# Values estimated by a neural network

At the ML-HSE06 level, KVO2(HPO4) [Fdd2] shows a predicted energy gap of 4.06 eV.
According to ML-HSE06, Zr3Sc6TiMn3S20 [P-1, triclinic] has a predicted energy gap of 1.27 eV.
At the ML-evGW0 level, LiBTe2 [I-42d, tetragonal] shows a predicted energy gap of 2.56 eV.
At the ML-HSE06 level, Ag3ZnO2 [P31m, trigonal] shows a predicted energy gap of 0.00 eV.